rhombohedral CrCo2Ni (0001) surface [No. 166]
functional: ML-DFT-PBEsol
work function: 5.1 eV

glassy KHfOx (K:Hf = 91:9)
functional: ML-r2SCAN+rVV10
remark: a learned potential made the glass
formation energy: -1.8 eV/atom

NbSn/a-Al2O3 interface, with 7 O/nm² at the interface
functional: ML-DFT-r2SCAN
remark: a learned potential made the glass
unrelaxed work of separation: 1.8 J/m²

tetragonal SrCuSF [No. 129], H_{i}
functional: ML-r2SCAN with HSE06 band edges
remark: further charges may be stable
transition level above valence band (+1/0): 1.2 eV

orthorhombic HgS [No. 62], Hg diffusion via vacancies, ion charge: 2, path: the easiest
functional: ML-r2SCAN+rVV10 on a learned potential's paths
migration barrier: 0.6 eV

M'-GdTaO4 (001)/orthorhombic Te2SO7 (110)
functional: ML-r2SCAN+rVV10 with HSE06 band edges
remark: 4f levels left out
valence offset (film less substrate): -0.5 eV

MoFe2P12 [Pbcn], S on P's site, in the growth that favours it most
functional: ML-r2SCAN with HSE06 band edges
remark: further charges may be stable
formation energy with Fermi level in mid gap: 0.6 eV

rhombohedral Zr3Sc2Al7 [No. 166]
functional: ML-DFT-r2SCAN
plasma frequency: 2.8 eV

orthorhombic Cd3ZnS4 [No. 31]
functional: ML-r2SCAN and r2SCAN+rVV10
electronic permittivity: 5.4

orthorhombic YBiO2Se (111) surface [No. 63]
functional: ML-r2SCAN+rVV10
surface energy: 0.9 J/m²

Fe (110) on HfGeO4 (001) (scheelite structure)
functional: ML-r2SCAN+rVV10 with HSE06 band edges
electron barrier: 2.0 eV

P42/mnm MgH2(110) on Fm-3m PbS(110)
functional: ML-r2SCAN+rVV10 with HSE06 band edges
valence offset (film less substrate): -2.4 eV

cubic NiBeSb (110) surface [No. 216]
functional: an ML model of the study of adsorption in HSE06+D4 (starting from r2SCAN+rVV10's structures)
adsorption energy of O by HSE06+D4: -0.8 eV

triclinic C8H10ClN3O2 [No. 2]
functional: ML-r2SCAN+rVV10
mean electron effective mass: 6 electron masses

PbSnO3/Ca0.5Pb0.5SnO3 on LSAT(001)
functional: an ML model of a dielectric-dependent hybrid + SOC
remark: this method failed a lab check
electron barrier from the first layer into the second: 0.6 eV

orthorhombic TaBS [No. 44]
functional: ML-DFT-HSE06
predicted band gap: 0.0 eV